At the ML model of a dielectric-dependent hybrid+SOC level, the junction between Pb₀.₅Ba₀.₅HfO₃ and LaScO₃, coherently strained to (001)-oriented AgTa₀.₂₅Nb₀.₇₅O₃ (remark: this method failed a lab check) shows a valence band offset (Ba₀.₅Pb₀.₅HfO₃ relative to LaScO₃) of 0.47 eV.